Estimates from a network trained on simulations for materials that may not exist:

[ML-r2SCAN] NbHgInAl (space group I-4m2): highest plasma frequency ωp in any direction = 4.03 eV
[ML-r²SCAN+rVV10] Ba2LaNpNiTe7 (space group Cmcm): highest plasma frequency ωp in any direction = 2.64 eV
[ML-r2SCAN] AuGa2Te4 (space group R-3m): highest plasma frequency ωp in any direction = 3.04 eV
[ML-r2SCAN] Nb2In3 (space group P4/m): highest plasma frequency ωp in any direction = 3.54 eV
[ML-r2SCAN] Tm2In2SiPt4 (space group Pnma): highest plasma frequency ωp in any direction = 4.34 eV
[ML-r2SCAN] PtCu2Zn6 (space group P-3m1): highest plasma frequency ωp in any direction = 7.73 eV
[ML-r²SCAN+rVV10] La6NbCr3P5F7 (space group I-4m2): highest plasma frequency ωp in any direction = 2.18 eV
[ML-r2SCAN] LuSc3Rh2 (space group Pmc2_1): highest plasma frequency ωp in any direction = 2.49 eV
[ML-r2SCAN] Ag5Sc7 (space group C2/m): highest plasma frequency ωp in any direction = 2.51 eV
[ML-r2SCAN] V6GdY2 (space group P-1): highest plasma frequency ωp in any direction = 2.17 eV
[ML-r2SCAN] ZrCu6Si4 (space group P-6m2): highest plasma frequency ωp in any direction = 3.99 eV
[ML-r2SCAN] Nb2PdSe5 (space group C2/m): highest plasma frequency ωp in any direction = 1.85 eV